Output of a DFT surrogate for materials that may not exist

Q: What does ML-r2SCAN+rVV10 give for K3Ge(PO3)F6 (space group P-3m1)?
A: The formation energy per atom is -2.77 eV/atom.

Task: estimate the ML-r2SCAN+rVV10 result for Fe4N (110) covered by MgO (100) (remark: this method failed a lab check).
Answer: interface separation energy 1.59 J m⁻²

Task: estimate the ML-r2SCAN+D4 result for Cu2Mg3S4 (space group R-3m).
Answer: formation energy per atom -1.14 eV/atom

Q: What does ML-RPBE give for a (111)-oriented Mn3SiN surface (space group Cmcm)?
A: The energy of hydrogen adsorption with the revised Perdew–Burke–Ernzerhof (RPBE) functional is -0.51 eV.

Task: estimate the ML-r2SCAN, quasi-harmonic to first order result for TlIn5P6 (space group P31m).
Answer: mean linear thermal expansion coefficient at room temperature from r2SCAN 5.1 ppm/°C

Q: What does ML-r2SCAN+rVV10 with HSE06 band edges give for Ba4As2O (001) covered by Sr2B2O5 (001)?
A: The E_v(Sr2B2O5) - E_v(Ba4As2O) is -3.67 eV.

Q: What does ML-r²SCAN give for GeBiPd4Pb2 (space group Cmc21)?
A: The bare plasma frequency ω_pl is 3.92 eV.

Task: estimate the ML-r²SCAN result for amorphous Cr13Fe48La21Sc18 alloy (remark: a learned potential made the glass).
Answer: material density 5.98 g cm⁻³

Q: What does ML-r²SCAN give for a (01-12)-oriented Hf2V3Pt surface (space group R-3m)?
A: The work function is 3.85 eV.

Q: What does ML-r²SCAN give for a (10-12)-oriented YMoSb2 surface (space group P63/mmc)?
A: The work function is 3.98 eV.

Q: What does ML-r2SCAN+rVV10 with HSE06 band edges give for WS2 monolayer in contact with HfTe2 (remark: this method failed a lab check)?
A: The electron injection barrier is 1.06 eV.

Q: What does ML-r2SCAN+rVV10 give for Pt (111) on top of Ti-terminated Ti3AlC2 (0001) (remark: this method failed a lab check)?
A: The work of interfacial separation per unit area is 6.12 J m⁻².